A fitted model's guesses for materials that may not exist.

- TiPN3 (Amm2): ML-DFT (r2SCAN) electron effective mass 0.8 m_e
- disodium hydrogen phosphate (Na2HPO4) (P4/n): ML-DFT (r2SCAN) electron effective mass 0.5 m_e
- Be2SeS (I-42d): ML-DFT (r2SCAN) electron effective mass 0.4 m_e
- CaPtI6 (C2/m): ML-DFT (r2SCAN) electron effective mass 0.9 m_e
- Mn2As4O13 (P21/c): ML-r2SCAN+U electron effective mass 6 m_e
- Cs2AlHF4 (I-42d): ML-DFT (r2SCAN) electron effective mass 0.9 m_e
- LaGaWO6 (P2/c): ML-DFT (r2SCAN) electron effective mass 2.1 m_e
- Fe4B4O11F2 (C2/c): ML-DFT (r2SCAN) electron effective mass 25 m_e
- GdAu2O4 (C2/c): ML-DFT (r2SCAN) electron effective mass 3 m_e
- Mg2CuO3 (Immm): ML-DFT (r2SCAN) electron effective mass 2.3 m_e
- NaBIrO4 (Imma): ML-DFT (r2SCAN) electron effective mass 4 m_e
- AcY3Se6 (P21/m): ML-DFT (r2SCAN) electron effective mass 0.7 m_e
- Ba7Ta4MoO20 (P3m1): ML-DFT (r2SCAN) electron effective mass 3 m_e
- NiSi2O5 (Cmce): ML-DFT (r2SCAN) electron effective mass 20 m_e
- Co3SbAs2P2O16 (P21): ML-r2SCAN+U electron effective mass 1.4 m_e
- PdInF5 (Pmm2): ML-DFT (r2SCAN) electron effective mass 5 m_e